Approximate values: calculated results with some random noise added.

Approximate DFT (r2SCAN) | Cu as an interstitial at the interface of GaAs on Ge(001) (0.78×10¹⁴ per cm²) (remark: another sort of site lies lower) | dopant segregation energy (interface minus Ge bulk) | -0.16 eV
Result for a S–Zr defect pair (S_O–Zr_Si) in alpha-quartz silica (remark: S_O–Zr_Si(+3) may not be converged; the host may rearrange around S_O–Zr_Si(+2)), approximate PBE0 level, ε(3+/2+) − Ev: about 1.28 eV.
For the three-dimensional migration energy of migration of the Ta interstitial in gallium phosphide (F-43m, #216, zinc-blende, 2+ charge state, unpaired electrons: 3) (remark: If the spin changes on the way, to 1 unpaired electrons, the barrier in r2SCAN could be as low as 1.89 eV; If the spin changes on the way, to 1 unpaired electrons, the barrier in HSE06 could be as low as 2.06 eV), approximate hybrid DFT (HSE06) yields 2.33 eV.
With approximate DFT (r2SCAN), the dopant–vacancy binding energy (positive for a bound pair) for the Al–vacancy pair moving on the Ti sublattice in titanium (P63/mmc, #194, hcp) is about 0.02 eV.
The short answer is that the approximate hybrid DFT (HSE06) ΔE_seg (GaAs bulk → interface) for sulfur occupying the arsenic site at the boundary between the Al0.25Ga0.75As layer and the underlying GaAs(001) (1.56×10¹⁴ per cm²) is -0.12 eV.
The entry for an Y dopant on an Al site in alpha-alumina (R-3c, #167) records the approximate hybrid DFT (HSE06) ε(+/0) − Ev as 0.76 eV.
The approximate DFT (r2SCAN) number for the vacancy formation energy of the Ag–vacancy pair moving on the Ni sublattice in nickel (Fm-3m, #225, fcc) is 1.62 eV.
The short answer is that the approximate r2SCAN with HSE06 band edges φBp for IrSi on Si(111), with segregated B (remark: this method failed its lab check) is 0.1 eV.
